Surrogate-model predictions

We ran estimated r2SCAN+rVV10 on VRh3(110)/body-centered cubic W(110) and found that its work of separation is 5.23 J/m².
We ran estimated r2SCAN+rVV10 on PdCu3(110)/Pb(100) and found that its work of separation is 2.36 J/m².